Approximate values: calculated results with some random noise added.

The predicted electron barrier height for an Ag(111)/SnO$_{2}$(101) stack, using approximate r²SCAN+rVV10 with HSE06 band edges, is about 0.2 eV.
With approximate r²SCAN with HSE06 band edges, the electron barrier height for NbCrN deposited on GaAs(001) (remark: this method failed its lab check) is about 0.43 eV.
For IrGe on GaAs(001) (remark: this method failed a lab check: a barrier's change between two contacts on one III–V crystal; this method failed a lab check: a barrier's change between two nitrides or other such compounds on Si or Ge), the electron barrier height at the approximate r²SCAN with HSE06 band edges level of theory is 1.2 eV.
As for Ti$_{3}$Rh$_{5}$ deposited on Ga$_{2}$AsSb(001) (remark: this method failed its lab check), the electron barrier height with approximate r²SCAN with HSE06 band edges comes out at 0.07 eV.
The approximate r²SCAN with HSE06 band edges prediction for the electron barrier height of ScSb on InP(001) (remark: this method failed its lab check) is -0.66 eV.
In the case of P4/mmm SrNb4O6(001) on P21/m TiS3(001) (remark: this method failed a lab check: a barrier's change between two metals on one substrate), the electron barrier height from approximate r²SCAN+rVV10 with HSE06 band edges is about 0.1 eV.
Applied to Pbcn Mo2C(010) on P42/mnm TiO2(101) (remark: this method failed a lab check: a barrier's change between two metals on one substrate), approximate r²SCAN+rVV10 with HSE06 band edges gives the electron barrier height as about 0.56 eV.
We consider WRh$_{3}$ deposited on AlGaAs$_{2}$(001) (remark: this method failed its lab check), for which the approximate r²SCAN with HSE06 band edges electron barrier height is 0.73 eV.
We report the approximate r²SCAN with HSE06 band edges electron barrier height for Cr$_{3}$Si deposited on GaN(0001) (remark: this method failed its lab check) as 0.58 eV.
Next is ZrB$_{2}$ deposited on β-Ga$_{2}$O$_{3}$(001) (remark: this method failed its lab check), where approximate r²SCAN with HSE06 band edges puts the electron barrier height at about 0.42 eV.
